CsRh3O6 (space group Cm), (111) surface by ML-r2SCAN meta-GGA => surface energy 0.7 J/m²
GaAl2B6 (space group P6/mmm, hexagonal), (0001)-oriented surface by ML-r2SCAN+rVV10 => surface energy 1.1 J/m²
ThGeTe3 (space group P21/m), (001) surface by ML-r2SCAN+D4 => surface energy 0.1 J/m²
Mg8Sr7Rh(O2)16 (space group P1, triclinic), (11-1)-oriented surface by ML-r2SCAN meta-GGA => surface energy 0.6 J/m²
diterbium trioxide (space group R-3c, rhombohedral), (10-11)-oriented surface by ML-r2SCAN+rVV10 => surface energy 1.7 J/m²
Au2B2OSe3 (space group P21), (100) surface by ML-r2SCAN meta-GGA => surface energy 0.1 J/m²
AgAuZnSiS4 (space group I-4, tetragonal), (110)-oriented surface by ML-r2SCAN+rVV10 => surface energy 0.6 J/m²
Zr3Ti4N7 (space group R3, rhombohedral), (01-15)-oriented surface by ML-r2SCAN meta-GGA => surface energy 1.7 J/m²
Ca2La2MgGaSi2 (space group Immm, orthorhombic), (107)-oriented surface by ML-r2SCAN meta-GGA => surface energy 0.9 J/m²
AgWCu (space group Cmcm, orthorhombic), (010)-oriented surface by ML-r2SCAN meta-GGA => surface energy 1.1 J/m²
CeHfIn6 (space group P4/mmm), (112) surface by ML-DFT (PBEsol) => surface energy 0.9 J/m²
SrIr3Pb2Sn2Po6Te2 (space group Fmmm, orthorhombic), (010)-oriented surface by ML-r2SCAN meta-GGA => surface energy 0.4 J/m²